Surrogate-model predictions

Q: What does ML-estimated HSE06 give for a complex of an extra O atom between lattice sites and the Mo_Ga substitutional defect at nearest-neighbour separation in zinc-blende GaAs (space group F-43m)?
A: The E_B (neutral) is 0.23 eV.

Task: estimate the ML-HSE06 result for I substituting for O next to Sr on the Si site in hafnon, HfSiO4 (remark: shallow levels aren't counted).
Answer: thermodynamic +2/+1 level above the valence band 0.94 eV

Q: What does ML-predicted HSE06 give for cadmium substituting for gallium next to an extra, interstitial cobalt atom in wurtzite GaN (space group P63mc) (remark: shallow levels aren't counted)?
A: The location of ε(+1/0) above the valence band edge is 1.91 eV.

Task: estimate the ML-HSE06 result for substitutional Ga on the Si site next to substitutional Ba on the C site in 4H-SiC.
Answer: energy released by the reaction Ba_C(0) + Ga_Si(-1) → Ba_C–Ga_Si(-1) 0.67 eV

Task: estimate the ML-predicted HSE06 result for the As-on-O substitution next to one H atom in an interstitial position in monoclinic HfO2 (remark: shallow levels aren't counted).
Answer: location of ε(+4/+2) above the valence band edge 1.76 eV

Task: estimate the surrogate HSE06 result for a Cu atom occupying a Si site beside B substituting for Si in α-quartz SiO2 (remark: shallow levels aren't counted).
Answer: (+1/0) level measured from the valence band maximum 0.17 eV

Q: What does estimated HSE06 give for a nearest-neighbor pair of Pd at a Si site and In replacing a Si atom in c-Si (remark: shallow levels aren't counted)?
A: The ε(+1/0) referenced to the valence band edge is 0.45 eV.

Task: estimate the surrogate HSE06 result for the Fe_Al-Ga_Al pair in corundum (Al2O3) (remark: shallow levels aren't counted).
Answer: ε(+1/0) − E_V 1.15 eV

Q: What does surrogate HSE06 give for Al at a site normally held by Y paired with substitutional Na on the Y site at nearest-neighbour distance in bixbyite Y2O3?
A: The energy gain upon Al_Y(0) + Na_Y(0) → Al_Y–Na_Y(0) is 1.26 eV.

Task: estimate the ML-HSE06 result for interstitial O in the first coordination shell of a single W atom replacing Ga in β-Ga2O3 (space group C2/m).
Answer: pair binding energy at total charge 0 2.03 eV

Q: What does estimated HSE06 give for Ca on the Sn sublattice with Sc substituting for Sn as its nearest neighbour in rutile SnO2 (remark: shallow levels aren't counted)?
A: The ε(0/-1) above the valence band maximum is 1.22 eV.

Q: What does estimated HSE give for substitutional La on the Si site adjacent to an interstitial vanadium atom in sinoite (Si2N2O)?
A: The E_bind ((La_Si–vanadium_i)[-] formed from La_Si[-] + vanadium_i[0], positive means attraction) is 0.69 eV.